A fitted model's guesses for materials that may not exist (not calculations).

PdTeO4 [C2/c]; ML-HSE06, on the structure from r²SCAN; ε_∞ (HSE06): 4.26
a-As0.56Ge0.25Mg0.19; ML-r²SCAN+rVV10 (remark: a learned potential made the glass); Young's modulus: 51.6 GPa
a-Zr0.59Ti0.22Si0.15Ge0.04O2; ML-r²SCAN+rVV10 (remark: a learned potential made the glass); ΔE_form: -3.40 eV/atom
Ga7Cu2Ca3 [#166]; ML-DFT-r2SCAN; bulk modulus K: 68 GPa
BaV2Ga3O9 [P-1]; ML-DFT-r2SCAN; average electron effective mass: 6.8 m_e
ZnGa [Cmcm]; ML-DFT-r2SCAN; bare plasma frequency ω_pl: 9.42 eV
monolayer WSe2 on 1T-TaSe2; ML-r²SCAN+rVV10; unrelaxed separation energy per unit area: 0.30 J/m²
a-As0.44Se0.33Ti0.23; ML-r²SCAN with HSE06's shift (remark: a learned potential made the glass; this method failed a lab check); estimated E_Tauc: 1.46 eV
Ge3Sb4 [#215]; ML-r²SCAN+rVV10 (remark: without LO-TO splitting); top zone-centre optical mode: 232 1/cm
Ir(001) on InTaO4(−111) (wolframite structure); ML-r²SCAN+rVV10 (remark: this method failed a lab check); work of separation (WoS): 1.71 J/m²
HfGd2O5 [#62], (101) face, from the bulk band edges; ML-DFT-r2SCAN; ionization potential: 6.14 eV
ZrLa2N2Te2 [#139]; ML-DFT-r2SCAN; effective mass (holes): 0.36 m_e
Mo(N3)6 [P-3], (10-10) surface; ML-r²SCAN+rVV10; surface energy per unit area: 0.14 J/m²
ZnSb2 [#14], Zn hopping between interstitial positions, path: the easiest; ML-r²SCAN on a learned potential's paths; diffusion barrier: 0.45 eV
RaZnSbF [P4/nmm]; ML-DFT-r2SCAN; estimated electronic band gap: 0.00 eV
ordered Ba0.8Ca0.2F2 [#87]; ML-DFT-r2SCAN; electronic contribution to the dielectric constant: 2.27
magnesium nitrate [#2], (01-1) face; ML-r²SCAN+U+rVV10; ionization potential: 7.96 eV
B3 AlSb(111)B on trigonal Se(10-10); ML-r²SCAN+rVV10 with HSE06 band edges; valence band discontinuity ΔE_v (positive if higher in AlSb): 0.27 eV
Al0.875In0.125N/Al0.75In0.25N heterojunction grown on GaN(10−10); ML-HSE06 + SOC (remark: this method failed a lab check); conduction band discontinuity ΔE_c (positive if higher in In0.25Al0.75N): -0.49 eV
R-3m KPrS2(10-14) on F-43m TiPtGe(110); ML-r²SCAN+rVV10 (remark: this method failed a lab check); work of interfacial separation: 1.22 J/m²
CuAu(101)/ZnAl2O4(001) stack; ML-r²SCAN+rVV10 (remark: this method failed a lab check); work of separation (WoS): 0.84 J/m²
amorphous Si61Al20C19 oxide; ML-r²SCAN with HSE06's shift (remark: a learned potential made the glass; this method failed a lab check); estimated E_Tauc: 6.94 eV
Fm-3m NaI(100) on C2/m BaBiO3(001); ML-r²SCAN+rVV10 with HSE06 band edges; valence band discontinuity ΔE_v (positive if higher in NaI): -1.25 eV
monoclinic V2Se9(110) on chalcopyrite CaGeN2(100); ML-r²SCAN+rVV10 with HSE06 band edges; valence band discontinuity ΔE_v (positive if higher in V2Se9): 0.70 eV
K2SnF4 [Pnma]; ML-DFT-HSE06; estimated electronic band gap: 4.67 eV
MoZn3O6 [#14], (10-1) face, from the bulk band edges; ML-DFT-HSE06; ionization potential: 8.11 eV
a-S0.47Te0.25Si0.18As0.1; ML-DFT-HSE06 (remark: a learned potential made the glass); estimated gap without tail states: 2.22 eV
indium borate [#167], Mg on the In site (Mg(In)); ML-DD-RSH-CAM (remark: further charges may be stable); (0/-1) charge transition level above the VBM: 1.92 eV
amorphous boron-hydrogen (54 at.% B and 46 at.% H, density 2.414 g/cm³); ML-r²SCAN+rVV10 (remark: a learned potential made the glass); Young's modulus: 372 GPa
SnAg2GeS4 [#40]; ML-DFT-HSE06; electronic contribution to the dielectric constant: 7.08
Hf2Sc2Zn [P4/mbm]; ML-DFT-r2SCAN; bare plasma frequency ω_pl: 2.62 eV
Sn3Ni deposited on amorphous Al2O3; ML-DFT-r2SCAN (remark: a learned potential made the glass); unrelaxed interfacial separation energy per unit area: 0.35 J/m²